Estimated by a model fitted to DFT

| formula | theory | remark | result |
|---|---|---|---|
| film of LaH₂(111) [Fm3̄m] on Ti₃SiC₂(0001) [P6₃/mmc] | surrogate r2SCAN+rVV10 | - | work of separation (WoS) 2.61 J/m^2 |
| film of PdCoO₂(011̄2) [R3̄m] on TiO(201̄) [C2/m] | surrogate r2SCAN+rVV10 | - | work of separation (WoS) 3.22 J/m^2 |
| film of Sr₂In₂O₅(100) [Ima2] on BaSnO₃(110) [Pm3̄m] | surrogate r2SCAN+rVV10 | - | work of separation (WoS) 2.08 J/m^2 |
| film of La₃TaO₇(001) [Cmcm] on RbF(100) [Fm3̄m] | surrogate r2SCAN+rVV10 | - | work of separation (WoS) 0.54 J/m^2 |
| film of IrSi(011) [Pnma] on SrGa₄(103) [I4/mmm] | surrogate r2SCAN+rVV10 | - | work of separation (WoS) 2.18 J/m^2 |
| film of LaBi(100) [Fm3̄m] on ZnO(101̄0) [P6₃mc] | surrogate r2SCAN+rVV10 | this method failed a lab check: work of separation | work of separation (WoS) 1.2 J/m^2 |
| film of CdSe(112̄0) [P6₃mc] on C(110) [Fd3̄m] | surrogate r2SCAN+rVV10 | - | work of separation (WoS) 1.21 J/m^2 |
| Sr(001)–Si-terminated Mo₃Si(110) interface | surrogate r2SCAN+rVV10 | this method has passed no lab check, and failed one on pairs that react | interfacial cleavage energy 2.06 J/m^2 |
| film of LaCuO₃(112̄0) [R3̄c] on PtIn₂(110) [Fm3̄m] | surrogate r2SCAN+rVV10 | - | work of separation (WoS) 2.01 J/m^2 |
| film of HfO₂(100) [P4₂/nmc] on GeF₂(101) [P2₁2₁2₁] | surrogate r2SCAN+rVV10 | - | work of separation (WoS) 1.47 J/m^2 |
| La(111)–baddeleyite-structured ZrO₂(001) interface | surrogate r2SCAN+rVV10 | this method failed a lab check: a work of adhesion's change between two substrates | interfacial cleavage energy 1.87 J/m^2 |
| film of SrCuAs(0001) [P6₃/mmc] on CsF(100) [Fm3̄m] | surrogate r2SCAN+rVV10 | - | work of separation (WoS) 0.74 J/m^2 |